ML estimates for real and hypothetical materials (not calculations).

At the ML-r2SCAN level, Y2Au3Zn9 (space group Cmcm) shows an E_f of -0.43 eV per atom.
According to ML-HSEsol, triclinic CaAl4Te7 (space group P1) has an E_f of -0.73 eV per atom.
According to ML-r2SCAN, monoclinic Y17Te6PdSe13 (space group C2/m) has an E_f of -1.93 eV per atom.
At the ML-r2SCAN+rVV10 level, triclinic TiAlSn2Se6 (space group P1) shows an E_f of -0.76 eV per atom.
According to ML-r2SCAN, orthorhombic CaPdGa (space group Pnma) has an E_f of -0.78 eV per atom.
According to ML-r2SCAN, orthorhombic Pr3AgN (space group Cmcm) has an E_f of -0.70 eV per atom.
At the ML-r2SCAN+U level, orthorhombic Ca2TbCu2GaO7 (space group Ima2) shows an E_f of -2.46 eV per atom.
At the ML-r2SCAN+rVV10 level, orthorhombic Na2YCl5 (space group Cmcm) shows an E_f of -2.40 eV per atom.
At the ML-r2SCAN level, tetragonal Hf4Mn3Ge2Te6Se4 (space group P4/mmm) shows an E_f of -0.85 eV per atom.
According to ML-r2SCAN, tetragonal Cs3LiMgS2I2 (space group I-4m2) has an E_f of -1.56 eV per atom.
At the ML-r2SCAN level, monoclinic Li4Nb2Ga2I2O15 (space group P21) shows an E_f of -1.96 eV per atom.
At the ML-r2SCAN level, Cu5Ni3 (space group I-4m2) shows an E_f of 0.06 eV per atom.
According to ML-r2SCAN+rVV10, triclinic KH2TaO2 (space group P-1) has an E_f of -1.75 eV per atom.
At the ML-r2SCAN level, orthorhombic Y2Ge (space group Pmma) shows an E_f of -0.75 eV per atom.
According to ML-r2SCAN, YSiSb (space group Cmcm) has an E_f of -0.72 eV per atom.
At the ML-r2SCAN level, K2Nb9Pd4W15 (space group R3m) shows an E_f of 0.01 eV per atom.